ML-r²SCAN+rVV10 gives a NiSb(10-10)/MoSi2(001) junction, coincidence cell 2 (remark: this method failed a lab check) a work of separation of 1.79 J/m².